Properties predicted by machine learning for possibly hypothetical materials.

We ran ML-r2SCAN+rVV10 on C2/c Pd5B2(100) on R3m Sb2TeSe2(0001) and found that its shortest film–substrate distance is 2.60 Å. We ran ML-r2SCAN+rVV10 on NiGe(101) (Pnma) grown on AgYTe2(001) (P-42_1m) and found that its shortest film–substrate distance is 2.57 Å. We ran ML-r2SCAN+rVV10 on TmAu(100) (Pm-3m) grown on SrSnO3(100) (Pm-3m), lattice match 2 and found that its shortest film–substrate distance is 2.17 Å. We ran ML-r2SCAN+rVV10 on Ca4Bi2O(001) (I4/mmm) grown on AlP(110) (F-43m) and found that its shortest film–substrate distance is 2.76 Å. We ran ML-r2SCAN+rVV10 on Fm-3m KBr(100) on Pnma Ca2GeO4(010) and found that its shortest film–substrate distance is 2.60 Å. We ran ML-r2SCAN+rVV10 on TiO2(110) (P4_2/mnm) grown on ZnTiO3(10-14) (R-3) and found that its shortest film–substrate distance is 1.86 Å. We ran ML-r2SCAN+rVV10 on LiF(100) (Fm-3m) grown on ZrCoBi(110) (F-43m) and found that its shortest film–substrate distance is 2.20 Å. We ran ML-r2SCAN+rVV10 on LaRu2(110) (Fd-3m) grown on CuInTe2(110) (I-42d) and found that its shortest film–substrate distance is 2.51 Å. We ran ML-r2SCAN+rVV10 on IrO2(100) (P4_2/mnm) grown on Bi(0001) (R-3m) and found that its shortest film–substrate distance is 2.20 Å. When MnTe(11-20) (P6_3/mmc) grown on CaMoO4(101) (I4_1/a) is calculated with ML-r2SCAN+rVV10, the shortest film–substrate distance is 2.04 Å. We ran ML-r2SCAN+rVV10 on I41/amd TiO2(101) on Fm-3m MgS(100) and found that its shortest film–substrate distance is 2.01 Å. When Ni3Ge(111) (Pm-3m) grown on Nb3Si(110) (P4_2/n) is calculated with ML-r2SCAN+rVV10, the shortest film–substrate distance is 2.35 Å. When KGa3(112) (I-4m2) grown on BaAgSb(0001) (P6_3/mmc), lattice match 2 is calculated with ML-r2SCAN+rVV10, the shortest film–substrate distance is 2.80 Å. We ran ML-r2SCAN+rVV10 on MoS2(0001) (P6_3/mmc) grown on Ti3Al(0001) (P6_3/mmc) and found that its shortest film–substrate distance is 2.38 Å. When InN(10-10) (P6_3mc) grown on LaP(100) (Fm-3m) is calculated with ML-r2SCAN+rVV10, the shortest film–substrate distance is 2.37 Å. We ran ML-r2SCAN+rVV10 on V3B4(001) (Immm) grown on LaYO3(110) (Pnma), lattice match 3 and found that its shortest film–substrate distance is 1.88 Å. We ran ML-r2SCAN+rVV10 on ZrSiS(001) (P4/nmm) grown on YN(100) (Fm-3m) and found that its shortest film–substrate distance is 3.05 Å. We ran ML-r2SCAN+rVV10 on KBr(100) (Fm-3m) grown on Mg2PN3(100) (Cmc2_1) and found that its shortest film–substrate distance is 2.77 Å. When TiRe(100) (Pm-3m) grown on Al(100) (Fm-3m) is calculated with ML-r2SCAN+rVV10, the shortest film–substrate distance is 2.52 Å. When SrSiO3(100) (C2/c) grown on Sr3V2O8(100) (C2/m), lattice match 2 is calculated with ML-r2SCAN+rVV10, the shortest film–substrate distance is 2.33 Å. When Na(100) (Im-3m) grown on CdCl2(0001) (R-3m) is calculated with ML-r2SCAN+rVV10, the shortest film–substrate distance is 2.75 Å. We ran ML-r2SCAN+rVV10 on Li3PO4(100) (Pnma) grown on Au2O3(110) (Fdd2), lattice match 2 and found that its shortest film–substrate distance is 1.87 Å. When TaS2(0001) (P6_3/mmc) grown on BaAu2P4(001) (Fddd) is calculated with ML-r2SCAN+rVV10, the shortest film–substrate distance is 2.27 Å. We ran ML-r2SCAN+rVV10 on ThTe(110) (Pm-3m) grown on SrSnO3(010) (Pnma) and found that its shortest film–substrate distance is 2.18 Å. When CaZn2P2(0001) (P-3m1) grown on CaF2(110) (Fm-3m) is calculated with ML-r2SCAN+rVV10, the shortest film–substrate distance is 2.08 Å. When TiTc(111) (Pm-3m) grown on MnTe(0001) (P6_3/mmc) is calculated with ML-r2SCAN+rVV10, the shortest film–substrate distance is 2.58 Å. We ran ML-r2SCAN+rVV10 on WTe2(001) (Pmn2_1) grown on Co2Al9(101) (P2_1/c) and found that its shortest film–substrate distance is 2.52 Å. When HfS2(0001) (P-3m1) grown on RbHoS2(11-20) (R-3m) is calculated with ML-r2SCAN+rVV10, the shortest film–substrate distance is 3.22 Å. We ran ML-r2SCAN+rVV10 on Mo2N(100) (I4_1/amd) grown on NdOBr(001) (P4/nmm) and found that its shortest film–substrate distance is 2.81 Å. We ran ML-r2SCAN+rVV10 on Pd2Si(11-21) (P-62m) grown on PdCoO2(0001) (R-3m) and found that its shortest film–substrate distance is 2.33 Å. When P6/mmm TaB2(10-11) on Pnma TaVO5(100) is calculated with ML-r2SCAN+rVV10, the shortest film–substrate distance is 1.68 Å. When TaSe3(001) (P2_1/m) grown on Bi2Te2Se(0001) (R-3m) is calculated with ML-r2SCAN+rVV10, the shortest film–substrate distance is 3.45 Å.